Ag3TaS4 [P-43m, cubic], fluorine incorporated on the sulfur sublattice (F_{S}) by ML-HSE06 (remark: further charges may be stable) => transition level above valence band (+1/0) 1.63 eV
Rb2ZnB2Se5 [C2/m], Se on Zn's site by ML-DD-RSH-CAM (remark: further charges may be stable) => transition level above valence band (+1/0) 0.84 eV